At the ML-r²SCAN+rVV10 with HSE06 band edges level, a vacant Pr site in praseodymium oxide bromide [P4/nmm] (in the growth that favours it most) (remark: further charges may be stable) shows a charge-state +2 formation energy (EF at the VB maximum) of 3.0 eV.

At the ML-r²SCAN+rVV10 with HSE06 band edges level, Fm-3m NaI(100) on I4mm Pb2ZrTiO6(110) [perovskite (100)] shows a barrier height for electrons going from the substrate to the film of 1.7 eV.